Estimated by a model fitted to DFT

| formula | theory | remark | result |
|---|---|---|---|
| film of orthorhombic YGe3(010) on tetragonal V8N(100) | estimated r2SCAN+rVV10 | - | work of separation per unit area 4.42 J/m^2 |
| film of monoclinic Ti8Se3(001) on trigonal AgScSe2(10-10) | estimated r2SCAN+rVV10 | this method failed a lab check: work of separation | work of separation per unit area 1.77 J/m^2 |
| film of hexagonal magnesium telluride (11-20) on orthorhombic zinc monoantimonide (100) | estimated r2SCAN+rVV10 | - | work of separation per unit area 0.43 J/m^2 |
| film of cubic TmMg(100) on monoclinic tantalum oxynitride (100) | estimated r2SCAN+rVV10 | this method failed a lab check: work of separation | work of separation per unit area 3.22 J/m^2 |
| film of orthorhombic SrSn(010) on tantalum nitride (10-11) (P-6m2) | estimated r2SCAN+rVV10 | - | work of separation per unit area 1.57 J/m^2 |
| film of cubic terbium monotelluride (100) on tetragonal potassium tetrachloropalladate(II) (001) | estimated r2SCAN+rVV10 | this method failed a lab check: work of separation | work of separation per unit area 0.78 J/m^2 |
| Pm-3n Mo3Si(100) on C2/m In2Ge2O7(010) | estimated r2SCAN+rVV10 | this method failed a lab check: work of separation | work of separation per unit area 2.28 J/m^2 |
| film of tetragonal digallium pentatelluride (101) on trigonal Sm2O2Se(01-11) | estimated r2SCAN+rVV10 | - | work of separation per unit area 0.37 J/m^2 |
| cerium(001) on PdCoO2(01−12) (delafossite structure) | estimated r2SCAN+rVV10 | this method has passed no lab check, and failed one on pairs that react | interface separation energy 3.73 J/m^2 |
| film of cubic zirconium nitride (100) on cubic dysprosium dihydride (111) | estimated r2SCAN+rVV10 | - | work of separation per unit area 1.58 J/m^2 |
| film of cubic V3Sn(100) on tantalum nitride (11-20) (P-6m2) | estimated r2SCAN+rVV10 | - | work of separation per unit area 4.53 J/m^2 |
| film of cubic rhodium(111) on tetragonal zirconia(101) | estimated r2SCAN+rVV10 | this method failed a lab check: work of separation | work of separation per unit area 1.59 J/m^2 |
| Fm-3m HoTe(100) on Cmcm CrB(010) | estimated r2SCAN+rVV10 | - | work of separation per unit area 2.4 J/m^2 |
| film of cubic lead(111) on tetragonal Na4OI2(001) | estimated r2SCAN+rVV10 | this method failed a lab check: work of separation | work of separation per unit area 0.26 J/m^2 |
| film of hexagonal magnesium(10-10) on cubic cobalt monosilicide (100) | estimated r2SCAN+rVV10 | - | work of separation per unit area 2.19 J/m^2 |
| film of tetragonal tungsten trioxide (001) on cubic cesium hexachloroplatinate (100) | estimated r2SCAN+rVV10 | - | work of separation per unit area 0.16 J/m^2 |
| Ga(010) on LiTaO3(11−20) (lithium niobate structure) | estimated r2SCAN+rVV10 | this method failed a lab check: a work of adhesion's change between two substrates | interface separation energy 0.88 J/m^2 |
| film of cubic thorium mononitride (100) on cubic zirconium dodecaboride (100) | estimated r2SCAN+rVV10 | - | work of separation per unit area 3.63 J/m^2 |
| Cmmm Ta5B6(010) on Fm-3m ScS(100) | estimated r2SCAN+rVV10 | - | work of separation per unit area 2.52 J/m^2 |
| film of hexagonal magnesium diboride (10-11) on cubic erbium antimonide (100) | estimated r2SCAN+rVV10 | - | work of separation per unit area 1.36 J/m^2 |
| Pm-3m PrCd(100) on I41/amd TiO2(112) | estimated r2SCAN+rVV10 | this method failed a lab check: work of separation | work of separation per unit area 2.44 J/m^2 |
| film of monoclinic Ir4Si5(001) on cubic YPd3(100) | estimated r2SCAN+rVV10 | - | work of separation per unit area 4.24 J/m^2 |
| film of trigonal samarium oxysulfide (01-11) on cubic zirconia(111) | estimated r2SCAN+rVV10 | - | work of separation per unit area 1.18 J/m^2 |
| P-6m2 MoC(11-20) on Pnma NiGe(001) | estimated r2SCAN+rVV10 | - | work of separation per unit area 3.1 J/m^2 |
| film of cubic LaMg2(100) on hexagonal titanium(0001) | estimated r2SCAN+rVV10 | - | work of separation per unit area 2.54 J/m^2 |
| film of orthorhombic copper monotelluride (001) on orthorhombic yttrium monosilicide (001) | estimated r2SCAN+rVV10 | - | work of separation per unit area 0.94 J/m^2 |
| film of hexagonal zirconium(0001) on cubic NdCd(111) | estimated r2SCAN+rVV10 | - | work of separation per unit area 2.72 J/m^2 |
| P63/mmc MnSb(10-10) on Pnma Ca2SiO4(100) | estimated r2SCAN+rVV10 | this method failed a lab check: work of separation | work of separation per unit area 0.46 J/m^2 |
| film of tetragonal Gd2BiO2(001) on cubic zinc ferrite (100) | estimated r2SCAN+rVV10 | this method failed a lab check: work of separation | work of separation per unit area 3.38 J/m^2 |
| P63/mmc ScAl3C3(0001) on I41/amd HfSiO4(100) | estimated r2SCAN+rVV10 | - | work of separation per unit area 1.86 J/m^2 |
| R-3c Ti2O3(11-20) on Pmmn Ag3Sn(001) | estimated r2SCAN+rVV10 | - | work of separation per unit area 1.04 J/m^2 |
| film of orthorhombic thallium iodide (111) on orthorhombic magnesium tetraboride (001) | estimated r2SCAN+rVV10 | - | work of separation per unit area 0.76 J/m^2 |